Estimates, from a fitted model

ML-estimated stiffness coefficient C33 [gigapascals]
Si3P: 117
CaIF: 20.7
hexagonal Rb3Eu2Br9 (P63/mmc): 26.0
Nd5Ga3: 76
Al0.8Y0.2N: 278
Mg0.04Te0.96: 58
GaVO4 (gallium orthovanadate): 173
Er4C5S4N5: 108
hexagonal B6N (P6/mmm): 384
rhombohedral Zn2SiTe4 (R-3): 60
hexagonal YbYSn (P-62m): 104
Ge0.368Hf0.552Se: 105
Mg0.029Hf0.029Ga0.0942Al0.8478N: 343
SiAg2F6: 65
Fe4Ni9Si6Tm: 321
Ag3KCr2O8: 78
Tb0.97Lu0.03: 73
Ti2.25Sb0.75Mn: 185
Y3Mn2P3O16: 222
Tl9Sb3Se10Pb: 36.4
Si0.85Ge0.15O2: 113
FeIn: 166
ZnRb3Nb3F20: 35.7
NaGa5SnS9: 58
CsBr3 (caesium tribromide): 21.6
SnBrF: 25.5
F2: 11.0
Sr0.044Hf0.044Al0.839La0.073N: 313
Sn5P3: 96
SrTaF: 105
Tl2Ag2Te3S: 45.5
KLiMoO4 (potassium lithium molybdate): 44.6